Estimated by a model fitted to DFT

| Formula | Space group | System | Method | Result |
|---|---|---|---|---|
| α-quartz SiO2 | P3221 | Lu on Si's site next to N on O's site | ML-HSE06 | pairing energy (neutral defects, positive = bound) 1.59 eV |
| h-BN | - | boron-site strontium next to the manganese interstitial | ML-HSE06 | pairing energy (Sr$_{\mathrm{B}}^{1-}$ + Mn$_{\mathrm{i}}^{0}$ → (Sr$_{\mathrm{B}}$–Mn$_{\mathrm{i}}$)$^{1-}$, positive = bound) 2.38 eV |
| 4H-SiC | P6$_{3}$mc | carbon-site germanium next to silicon-site oxygen | ML-HSE06 | pairing energy (neutral defects, positive = bound) 1.87 eV |
| zincblende InP | F-43m | phosphorus-site gallium next to the nitrogen interstitial | ML-HSE06 | pairing energy (neutral defects, positive = bound) 1.01 eV |
| tetragonal SrTiO$_{3}$ | - | strontium-site boron next to titanium-site calcium | estimated HSE06 | pairing energy (B$_{\mathrm{Sr}}^{1+}$ + Ca$_{\mathrm{Ti}}^{0}$ → (B$_{\mathrm{Sr}}$–Ca$_{\mathrm{Ti}}$)$^{1+}$, positive = bound) 0.95 eV |
| ordered Hf$_{0.5}$Zr$_{0.5}$O$_{2}$ | Pc | hafnium-site magnesium next to the beryllium interstitial, ordered alloy phase | ML-HSE06 | pairing energy (E$_{F}$ = E$_{v}$ + E$_{g}$/2, positive = bound) 1.53 eV |
| bixbyite In2O3 | Ia-3 | interstitial C next to interstitial Co | ML-predicted HSE06 | pairing energy (C$_{\mathrm{i}}^{0}$ + Co$_{\mathrm{i}}^{1+}$ → (C$_{\mathrm{i}}$–Co$_{\mathrm{i}}$)$^{1+}$, positive = bound) 0.82 eV |
| monoclinic HfO$_{2}$ | - | hafnium-site barium next to the potassium interstitial | ML-HSE06 | pairing energy (neutral defects, positive = bound) 4.52 eV |
| diamond-cubic Ge | Fd-3m | substitutional sulfur next to the sodium interstitial | estimated HSE06 | pairing energy (S$_{\mathrm{Ge}}^{0}$ + Na$_{\mathrm{i}}^{1+}$ → (S$_{\mathrm{Ge}}$–Na$_{\mathrm{i}}$)$^{1+}$, positive = bound) 0.63 eV |
| wurtzite ZnO | P6$_{3}$mc | zinc-site zirconium next to the vanadium interstitial | ML-estimated HSE06 | pairing energy (Zr$_{\mathrm{Zn}}^{2+}$ + vanadium$_{\mathrm{i}}^{1+}$ → (Zr$_{\mathrm{Zn}}$–vanadium$_{\mathrm{i}}$)$^{3+}$, positive = bound) -0.97 eV |
| diamond cubic Si | - | lithium interstitial next to the manganese interstitial | estimated HSE06 | pairing energy (Li$_{\mathrm{i}}^{1+}$ + Mn$_{\mathrm{i}}^{0}$ + e⁻ → (Li$_{\mathrm{i}}$–Mn$_{\mathrm{i}}$)$^{0}$, positive = bound) 0.49 eV |
| cuprite (Cu$_{2}$O) | - | missing oxygen atom next to the cobalt interstitial | ML-estimated HSE06 | pairing energy (v$_{\mathrm{O}}^{0}$ + Co$_{\mathrm{i}}^{1+}$ → (v$_{\mathrm{O}}$–Co$_{\mathrm{i}}$)$^{1+}$, positive = bound) 0.42 eV |
| beta-Ga$_{2}$O$_{3}$ | C2/m | gallium-site zirconium next to the iron interstitial | ML-predicted HSE06 | pairing energy (neutral defects, positive = bound) 0.11 eV |
| cubic Y$_{2}$O$_{3}$ | - | yttrium-site boron next to yttrium-site silicon | surrogate HSE06 | pairing energy (neutral defects, positive = bound) 1.07 eV |
| alpha-Al2O3 | R-3c | interstitial Co next to interstitial Li | ML-predicted HSE06 | pairing energy (neutral defects, positive = bound) 2 eV |
| baddeleyite (ZrO$_{2}$) | - | zirconium-site arsenic next to oxygen-site carbon | ML-predicted HSE06 | pairing energy (neutral defects, positive = bound) 2.82 eV |
| zincblende Si$_{0.5}$Ge$_{0.5}$ | F-43m | silicon-site platinum next to the fluorine interstitial, ordered alloy phase | ML-predicted HSE06 | pairing energy (n-type limit, E$_{F}$ = E$_{c}$, positive = bound) 0.08 eV |
| 2H-WSe$_{2}$ | - | tungsten-site niobium next to the lithium interstitial | ML-estimated HSE06 | pairing energy (Nb$_{\mathrm{W}}^{1-}$ + Li$_{\mathrm{i}}^{1+}$ → (Nb$_{\mathrm{W}}$–Li$_{\mathrm{i}}$)$^{0}$, positive = bound) 0.4 eV |
| wurtzite AlN | - | nitrogen-site selenium next to aluminum-site tin | surrogate HSE06 | pairing energy (Se$_{\mathrm{N}}^{1+}$ + Sn$_{\mathrm{Al}}^{1-}$ → (Se$_{\mathrm{N}}$–Sn$_{\mathrm{Al}}$)$^{0}$, positive = bound) 1.18 eV |
| rutile SnO$_{2}$ | - | tin-site iron next to the nitrogen interstitial | estimated HSE06 | pairing energy (Fe$_{\mathrm{Sn}}^{0}$ + N$_{\mathrm{i}}^{1+}$ → (Fe$_{\mathrm{Sn}}$–N$_{\mathrm{i}}$)$^{1+}$, positive = bound) 0.65 eV |
| hexagonal GeO$_{2}$ | - | fluorine interstitial next to the manganese interstitial | surrogate HSE06 | pairing energy (F$_{\mathrm{i}}^{1-}$ + Mn$_{\mathrm{i}}^{2+}$ → (F$_{\mathrm{i}}$–Mn$_{\mathrm{i}}$)$^{1+}$, positive = bound) 2.15 eV |
| sinoite (Si$_{2}$N$_{2}$O) | - | nitrogen-site tellurium next to the vanadium interstitial | ML-predicted HSE06 | pairing energy (Te$_{\mathrm{N}}^{1+}$ + vanadium$_{\mathrm{i}}^{2+}$ → (Te$_{\mathrm{N}}$–vanadium$_{\mathrm{i}}$)$^{3+}$, positive = bound) -1 eV |
| hafnon (HfSiO$_{4}$) | - | hafnium-site strontium next to the chlorine interstitial | estimated HSE06 | pairing energy (Sr$_{\mathrm{Hf}}^{2-}$ + Cl$_{\mathrm{i}}^{1-}$ → (Sr$_{\mathrm{Hf}}$–Cl$_{\mathrm{i}}$)$^{3-}$, positive = bound) -0.01 eV |
| rocksalt MgO | - | magnesium-site barium next to magnesium-site gallium | ML-estimated HSE06 | pairing energy (p-type limit, E$_{F}$ = E$_{v}$, positive = bound) -0.22 eV |
| wurtzite GaN | P6$_{3}$mc | gallium-site hafnium next to the copper interstitial | ML-estimated HSE06 | pairing energy (Hf$_{\mathrm{Ga}}^{1+}$ + Cu$_{\mathrm{i}}^{1+}$ → (Hf$_{\mathrm{Ga}}$–Cu$_{\mathrm{i}}$)$^{2+}$, positive = bound) -0.22 eV |
| InGaZnO4 | P2/m | Ba on Ga's site next to a vacancy of In, an ordered alloy | ML-predicted HSE06 | pairing energy (p-type limit, E$_{F}$ = E$_{v}$, positive = bound) 2.22 eV |